Surrogate-model predictions

According to surrogate r²SCAN+rVV10, tetragonal YSi₂(001) on a Ge(110) substrate (remark: this method failed a lab check: work of separation) has a separation work of 1.43 J/m2.

At the surrogate r²SCAN+rVV10 level, LaS(100) on a ZnIn₂Se₄(100) substrate (remark: this method failed a lab check: work of separation) shows a separation work of 1.15 J/m2.

According to surrogate r²SCAN+rVV10, R-3m PtCoO2(0001) on Pnma Ca2Si(011) (remark: this method failed a lab check: work of separation) has a separation work of 4.13 J/m2.

At the surrogate r²SCAN+rVV10 level, R-3m PtTe(0001) on Pm-3n Mo3Ga(111) shows a separation work of 2.49 J/m2.